ML-r²SCAN predicts that CdNa2Ge2S6 (Cc, no. 9) has a minimum lattice thermal conductivity of 0.496 W/(m K).
ML-r²SCAN gives Sc3FeTi3Ga2 (P-62m) (remark: probably metallic, and in good metals electrons carry most of the heat) a minimum lattice thermal conductivity of 0.98 W/(m K).
ML-r²SCAN predicts that RuNiBa2Te6 (P-1, no. 2) (remark: probably metallic, and in good metals electrons carry most of the heat) has a minimum lattice thermal conductivity of 0.333 W/(m K).
ML-r2SCAN+rVV10 predicts that InTi2O (P63/mmc, no. 194) (remark: probably metallic, and in good metals electrons carry most of the heat) has a minimum lattice thermal conductivity of 1.19 W/(m K).
ML-r²SCAN predicts that NiRuRh4 (P4/mmm, no. 123) (remark: probably metallic, and in good metals electrons carry most of the heat) has a minimum lattice thermal conductivity of 1.34 W/(m K).
ML-r²SCAN predicts that LaAuZnP2 (Cm) (remark: probably metallic, and in good metals electrons carry most of the heat) has a minimum lattice thermal conductivity of 0.615 W/(m K).
ML-r²SCAN predicts that PdCu3CoV7Ca4 (Pm, no. 6) (remark: probably metallic, and in good metals electrons carry most of the heat) has a minimum lattice thermal conductivity of 0.782 W/(m K).
ML-r²SCAN gives NaBO2 (R-3c, no. 167) a minimum lattice thermal conductivity of 1.34 W/(m K).
ML-r²SCAN predicts that Au2PbF8 (P4/mcc, no. 124) has a minimum lattice thermal conductivity of 0.495 W/(m K).
ML-r²SCAN gives Ac4B2As5 (C2/m) (remark: probably metallic, and in good metals electrons carry most of the heat) a minimum lattice thermal conductivity of 0.539 W/(m K).
ML-r²SCAN predicts that ordered Mg0.5Zn0.5Ca (P4/mmm, no. 123) (remark: probably metallic, and in good metals electrons carry most of the heat) has a minimum lattice thermal conductivity of 0.609 W/(m K).
ML-r²SCAN gives La2Au4Ga5 (Fmmm) (remark: probably metallic, and in good metals electrons carry most of the heat) a minimum lattice thermal conductivity of 0.542 W/(m K).
ML-r²SCAN predicts that Cd3ZnS4 (P-43m) has a minimum lattice thermal conductivity of 0.578 W/(m K).
ML-r²SCAN gives Rh5NbCd4 (P4/mmm, no. 123) (remark: probably metallic, and in good metals electrons carry most of the heat) a minimum lattice thermal conductivity of 0.786 W/(m K).
ML-r2SCAN+rVV10 gives GaY6Te3Se2 (C2/m, no. 12) (remark: probably metallic, and in good metals electrons carry most of the heat) a minimum lattice thermal conductivity of 0.615 W/(m K).
ML-r²SCAN predicts that SnAuSm (P63mc, no. 186) (remark: probably metallic, and in good metals electrons carry most of the heat) has a minimum lattice thermal conductivity of 0.518 W/(m K).
ML-r²SCAN gives Li3Cu7P4 (R3m) (remark: probably metallic, and in good metals electrons carry most of the heat) a minimum lattice thermal conductivity of 1.11 W/(m K).
ML-r2SCAN+rVV10 predicts that ZnSbCl5 (P-42m, no. 111) has a minimum lattice thermal conductivity of 0.363 W/(m K).
ML-r²SCAN gives K2CrF5 (Pnma) a minimum lattice thermal conductivity of 0.93 W/(m K).
ML-r²SCAN gives Pd2CeCa (P4/mmm, no. 123) (remark: probably metallic, and in good metals electrons carry most of the heat) a minimum lattice thermal conductivity of 0.513 W/(m K).
ML-r²SCAN predicts that Sc18Ta3Ge3AuC2 (Pm) (remark: probably metallic, and in good metals electrons carry most of the heat) has a minimum lattice thermal conductivity of 0.810 W/(m K).
ML-r²SCAN gives Al2Ca3Na2F14 (I213, no. 199) a minimum lattice thermal conductivity of 1.27 W/(m K).
ML-r2SCAN+rVV10 gives Si3H6LiO7P (P-1, no. 2) a minimum lattice thermal conductivity of 1.08 W/(m K).
ML-r²SCAN gives Zn3Ni4Mn (P4/mmm, no. 123) (remark: probably metallic, and in good metals electrons carry most of the heat) a minimum lattice thermal conductivity of 1.20 W/(m K).
ML-r2SCAN+rVV10 predicts that Rb3Al10Ga6Bi5N18O6 (P-421m) has a minimum lattice thermal conductivity of 1.10 W/(m K).
ML-r2SCAN+U gives CuFe(CO3)2 (C2/m) a minimum lattice thermal conductivity of 1.47 W/(m K).
ML-r2SCAN+U gives Sr2InMoI6 (C2/m) a minimum lattice thermal conductivity of 0.211 W/(m K).
ML-r2SCAN+rVV10 gives F10H11VO3 (P21/m, no. 11) a minimum lattice thermal conductivity of 1.12 W/(m K).
ML-r2SCAN+U gives Cu2Mn3VP6O24 (P1, no. 1) a minimum lattice thermal conductivity of 1.55 W/(m K).
ML-r²SCAN gives Au2Ta3 (I4/mmm, no. 139) (remark: probably metallic, and in good metals electrons carry most of the heat) a minimum lattice thermal conductivity of 0.672 W/(m K).
ML-r²SCAN gives InGdO5 (P21/c, no. 14) a minimum lattice thermal conductivity of 0.96 W/(m K).
ML-r²SCAN gives VCs3Te2Se2 (Cmm2, no. 35) a minimum lattice thermal conductivity of 0.208 W/(m K).